{"compound": "Bi1 O5 Sb2", "space_group": "C2/c, no. 15", "method": "ML-hybrid DFT (HSE06)", "estimated band gap E_g [eV]": 2.89}